Surrogate-model predictions (not simulated directly).

compound; space group; functional; result
KCa2TcN4; No. 31; ML-DFT-r2SCAN; m*h,∥c 9 m_0
Hf5Co4Zn; No. 123; ML-DFT-r2SCAN; ε″ (interband, 2 eV) 18
Pd2BiSi4; No. 166; ML-DFT-r2SCAN; total solar absorptance of an opaque surface 35 %
Sc2Mn4Ga3Sn; No. 115; ML-DFT-r2SCAN; ε″ (interband, 2 eV) 19